Q: What does ML-r²SCAN+rVV10 give for a-Ge–Sb–Te–S (37 at.% Ge, 27 at.% Sb, 29 at.% Te and 7 at.% S) (remark: a learned potential made the glass)?
A: The Young's modulus is 32.5 GPa.